Crystal & Functional & Barrier height for holes going from CaO to InAs [eV] \\
\hline
Fm-3m CaO(100) on F-43m InAs(110) & ML-r2SCAN+rVV10 with HSE06 band edges & -1.70 \\